A fitted model's guesses for known or invented materials.

| formula | space group | functional | electron effective mass [electron masses] |
|---|---|---|---|
| LiSrWF8 | I-4 | ML-r2SCAN+U | 11.4 |
| triclinic Cd3Tl6Tb6Se13S2 | No. 2 | ML-r2SCAN+rVV10 | 0.67 |
| monoclinic AuCuS3 | No. 14 | ML-r2SCAN | 0.61 |
| monoclinic PaRaCs2S4 | No. 10 | ML-r2SCAN+rVV10 | 2.14 |
| monoclinic C4H6Si12Cs2I12N2 | No. 12 | ML-r2SCAN+rVV10 | 0.83 |
| triclinic RbNaO4 | No. 2 | ML-r2SCAN | 6.0 |
| cubic TlLiFr2F6 | No. 225 | ML-r2SCAN | 0.74 |
| Ca4V2O9 | P63/m | ML-r2SCAN | 14.9 |
| triclinic C38H32Br2N2Si2 | No. 2 | ML-r2SCAN+rVV10 | 6.4 |
| monoclinic PbAg3CsS3 | No. 12 | ML-r2SCAN | 0.47 |
| Ga3CuNi2F14 | P321 | ML-r2SCAN+U | 0.63 |
| trigonal Tl2Ca2S5 | No. 164 | ML-r2SCAN+rVV10 | 0.229 |